## (Al2O3)0.282(MgO)0.372(TiO2)0.346 glass
ML-DFT (r2SCAN) results
remark: a learned potential made the glass
formation energy E_f: -3.05 eV atom⁻¹

## CeAuSb2 (space group P4/nmm)
ML-r²SCAN+rVV10 results
modulus of rigidity (G): 34.9 GPa

## AsB2O3F3 (space group Cm)
ML-r²SCAN+rVV10 results
formation energy: -2.42 eV atom⁻¹

## α-Ga2O3(0001)/Ti2AlC interface
ML-r²SCAN with HSE06 band edges results
remark: this method failed a lab check
Φ_Bn: -0.22 eV

## LiGa(100)/Sr2TiO4(001) interface
ML-r²SCAN+rVV10 with HSE06 band edges results
remark: this method failed a lab check
Φ_Bn: 0.25 eV

## B0.56P0.44O1.435N0.337 glass
ML-r²SCAN+rVV10 results
remark: a learned potential made the glass
elastic modulus: 60 GPa

## LaPO4(010) covered by TiN(001)
ML-r²SCAN+rVV10 results
remark: this method failed a lab check
separation work: 0.66 J/m^2

## amorphous 33.6Ta2O5–63HfO2–3.4La2O3 (mol%)
ML-r²SCAN+rVV10 results
remark: a learned potential made the glass
ΔE_f: -3.37 eV atom⁻¹